To the reader: each result here is what a machine-learned model estimates the named functional would give, not a calculation or measurement. Some random noise has been added.

The surrogate r2SCAN result for the work of separation (relaxed, with the impurity staying on whichever surface gives the lower energy) of Fe2P-type Pd2Si(11-21) coated with Ag(001), with 10.4 atoms/nm² of B at the boundary (remark: not checked against measurements) is 1.1 J/m².
The predicted defect-defect binding energy for a single Mn interstitial and B at an interstitial site in adjacent positions in the WSe2 (P63/mmc) lattice (remark: all defects neutral), using surrogate HSE06, is 1.94 eV.
Surrogate r2SCAN relaxed film-substrate work of separation for a layer of Ni(001) on a substrate of TiN(001) (rock salt structure) with 2.5 atoms/nm² of O sandwiched between them (remark: not checked against measurements): 1.6 J/m2.
Surrogate r2SCAN dopant segregation energy (best interface site relative to the semiconductor interior, negative if the interface is preferred) for Sb occupying one Si site at the boundary between Si(001) and a film of PtIn2 (relaxed from COD 9009697) (remark: an idealized interface): about -1.3 eV.
Estimated segregation energy (minimum dopant energy over interface sites minus its energy within the semiconductor) for substitutional Mg at the interface between amorphous ScTaO4 and SiGe(001) (remark: an idealized interface; a learned potential made the glass) (surrogate r2SCAN): about -1.25 eV.
This section concerns substitutional Al on the Si site at the Er3Si5 (AlB2 type with ordered vacancies)/Si(110) interface (remark: an idealized interface), whose segregation energy (dopant energy at the best interface site minus that inside the semiconductor) in surrogate r2SCAN is -1.1 eV.
According to surrogate HSE06, the defect binding energy (pair and separate parts all uncharged, positive means bound) for Ru at an interstitial site as a nearest neighbour of the Ti_i defect in bulk 2H-MoS2 equals about 0.8 eV.
Method: surrogate HSE06; property: pairwise binding energy; structure: a defect pair in rutile GeO2 with the In_Ge substitutional defect next to the Ge monovacancy (remark: all defects neutral); value: 1.3 eV.
Based on surrogate HSE06, the pair binding energy (energy of the isolated neutral defects minus that of the neutral pair) for the 1NN complex of interstitial Hf with the As_Zn substitutional defect in crystalline InGaZnO4, with Ga and Zn ordered in rows is estimated at 0.7 eV.
Evaluating the interfacial work of separation for K(110) on LaB6(111) (calcium hexaboride structure) with P impurities at 1.1e15 cm⁻² between them (remark: not checked against measurements) with surrogate r2SCAN gives 0.9 J/m².
The surrogate r2SCAN functional places the dopant segregation energy (positive if the dopant prefers the semiconductor interior to every interface site) for a single vanadium interstitial sitting between the CaSi film and the Ge(001) surface (remark: an idealized interface) at -2.6 eV.
Method: surrogate HSE06; property: defect-pair binding energy (all species neutral, positive for attraction); structure: zinc-blende InP containing one Cl atom in place of a host P atom and one Sc atom in an interstitial position as nearest neighbours; value: 0.1 eV.
In surrogate HSE06, the defect-defect binding energy associated with a single Au interstitial and substitutional Ag on the Ge site in adjacent positions in the germanium lattice (remark: all defects neutral) is 1.12 eV.
Surrogate r2SCAN puts the work of separation (relaxed, with the impurity staying on whichever surface gives the lower energy) for a film of Mg(0001) on YOF(0001) (rhombohedral oxyfluoride structure) with S impurities at 3.5e14 cm⁻² at the interface (remark: not checked against measurements) at 0.32 J/m².
